Surrogate-model predictions

I4/mcm CoSn2(110) on C2/m Y2Si2O7(010) by ML-predicted r2SCAN+rVV10 (remark: this method failed a lab check: work of separation) -> ideal work of separation (W<sub>sep</sub>) 0.91 J/m2
Pm-3m MgPd (110)/Cmcm ZrSi<sub>2</sub> (010) junction by ML-predicted r2SCAN+rVV10 -> ideal work of separation (W<sub>sep</sub>) 2.69 J/m2
Fm-3m TaC (100)/P4/nmm ThOSe (001) junction by ML-predicted r2SCAN+rVV10 (remark: this method failed a lab check: work of separation) -> ideal work of separation (W<sub>sep</sub>) 0.68 J/m2
film of R-3 BaSnF6(01-12) on R-3m LaSb5O12(10-14) by ML-predicted r2SCAN+rVV10 -> ideal work of separation (W<sub>sep</sub>) 0.74 J/m2
P3<sub>1</sub>21 GaAsO<sub>4</sub> (01-12)/P3<sub>1</sub>21 BeF<sub>2</sub> (10-10) junction by ML-predicted r2SCAN+rVV10 -> ideal work of separation (W<sub>sep</sub>) 1.58 J/m2
P4/mmm CoPt (101)/I4/mcm Zr<sub>2</sub>Ni (211) junction by ML-predicted r2SCAN+rVV10 -> ideal work of separation (W<sub>sep</sub>) 4.51 J/m2
V(110) on LaAlO3(10−14) (rhombohedral perovskite structure) by ML-predicted r2SCAN+rVV10 (remark: this method failed a lab check: a work of adhesion's change between two substrates) -> separation work 2.37 J/m2
P6<sub>3</sub>/mmc NiSb (10-10)/Pm-3m Ti<sub>3</sub>AlN (100) junction by ML-predicted r2SCAN+rVV10 -> ideal work of separation (W<sub>sep</sub>) 1.96 J/m2
Pnnm Zr<sub>2</sub>Se (100)/Cc Cu<sub>2</sub>SiS<sub>3</sub> (010) junction by ML-predicted r2SCAN+rVV10 (remark: this method failed a lab check: work of separation) -> ideal work of separation (W<sub>sep</sub>) 1.74 J/m2
I4/mmm MoSi<sub>2</sub> (101)/P6/mmm MgB<sub>2</sub> (10-10) junction by ML-predicted r2SCAN+rVV10 -> ideal work of separation (W<sub>sep</sub>) 3.4 J/m2
P6/mmm MgB<sub>2</sub> (10-10)/P6<sub>2</sub>22 NbSi<sub>2</sub> (0001) junction by ML-predicted r2SCAN+rVV10 -> ideal work of separation (W<sub>sep</sub>) 3.47 J/m2
Pm-3m BaMoO3(110) on I-42d MgSiAs2(101) by ML-predicted r2SCAN+rVV10 (remark: this method failed a lab check: work of separation) -> ideal work of separation (W<sub>sep</sub>) 1.24 J/m2
Ag (001) on Li-terminated LiAlO<sub>2</sub> (101) by ML-predicted r2SCAN+rVV10 (remark: this method failed a lab check: a work of adhesion's change between two substrates) -> separation work 0.5 J/m2
Mg (0001) on Ta<sub>2</sub>C (01−12) by ML-predicted r2SCAN+rVV10 (remark: this method has passed no lab check, and failed one on pairs that react) -> separation work 2.57 J/m2
Pm-3m ScAl3(110) on P63/mmc Os(0001) by ML-predicted r2SCAN+rVV10 -> ideal work of separation (W<sub>sep</sub>) 3.89 J/m2
P6<sub>3</sub>/mmc Ti<sub>2</sub>AlC (0001)/C2/m TaTe<sub>2</sub> (20-1) junction by ML-predicted r2SCAN+rVV10 -> ideal work of separation (W<sub>sep</sub>) 2.27 J/m2